Estimated by a model fitted to DFT

ML-predicted HSE06 run on wurtzite GaN, arsenic atom occupying a gallium site paired with calcium at a gallium site finished: defect-pair binding energy for As_Ga(0) + Ca_Ga(-1) → As_Ga–Ca_Ga(-1) = 0.35 eV
ML-predicted HSE06 run on α-Al2O3 [R-3c], Nb_Al-Sn_Al pair (remark: shallow levels aren't counted) finished: +2/+1 charge-state transition energy above the VBM = 4.41 eV
ML-HSE06 run on α-quartz SiO2 [P3221], Y on the Si sublattice immediately neighbouring one Mg atom in place of a host Si atom finished: stabilization energy of the pair in Mg_Si(-1) + Y_Si(-1) → Mg_Si–Y_Si(-2) = 0.15 eV
ML-HSE06 run on 4H-SiC, Cl_C substitutional defect in the first coordination shell of the O-on-C substitution (remark: shallow levels aren't counted) finished: thermodynamic charge transition level (+1/0) from the valence band = 2.56 eV
ML-predicted HSE06 run on Hf0.5Zr0.5O2 in hafnia's polar orthorhombic form, with Hf and Zr in alternate (001) planes, cadmium replacing a hafnium atom next to selenium replacing an oxygen atom finished: binding energy of the complex formed via Cd_Hf(0) + Se_O(+4) → Cd_Hf–Se_O(+4) = 3.44 eV
ML-estimated HSE06 run on beta-Si3N4 [P63/m], Hf_Si-Sc_Si complex finished: pair binding energy (Hf_Si(-1) + Sc_Si(-1) → Hf_Si–Sc_Si(-2)) = -0.35 eV
estimated HSE06 run on 2H-MoS2 [P63/mmc], Sn on Mo's site next to W on Mo's site finished: binding energy for all-neutral constituents = -0.16 eV
ML-predicted HSE06 run on diamond cubic Si [Fd-3m], Fe atom at an interstitial site next to a Ni interstitial finished: reaction energy gain for Fe_i(+1) + Ni_i(0) → Fe_i–Ni_i(+1) = 0.18 eV
ML-HSE06 run on diamond, As atom occupying a C site next to a Co atom at an interstitial site (remark: shallow levels aren't counted) finished: ε(+1/0) − E_V = 2.9 eV
ML-predicted HSE06 run on hexagonal La2O3, substitutional Be on the La site and Al substituting for La on neighbouring sites finished: stabilization energy of the pair in Al_La(-1) + Be_La(-2) → Al_La–Be_La(-3) = 0.23 eV
ML-estimated HSE06 run on monoclinic ZrO2, vacancy of Zr next to interstitial Fe (remark: shallow levels aren't counted) finished: 0/-1 thermodynamic level (from VBM) = 1.82 eV
ML-estimated HSE06 run on HfO2 [Pca21], complex of Cd in place of one Hf atom and an extra, interstitial O atom (remark: shallow levels aren't counted) finished: ε(0/-2) above the valence band maximum = 1.54 eV
ML-predicted HSE06 run on CuAu-type InGaAs2, nearest-neighbour configuration of the S_As substitutional defect and Cl at an interstitial site, an ordered alloy (remark: shallow levels aren't counted) finished: +2/0 thermodynamic level (from VBM) = 0.11 eV
surrogate HSE06 run on wurtzite BeO, Ru on interstitial sites, q = 0 finished: migration barrier = 0.99 eV
surrogate HSE06 run on bulk hexagonal BN, Na_B-Ni_i pair finished: binding energy with the Fermi level at mid-gap = 3.3 eV
ML-estimated HSE06 run on TiO2 [I41/amd], diffusing P interstitials with charge +3, anatase finished: hopping barrier for long-range diffusion = 1.7 eV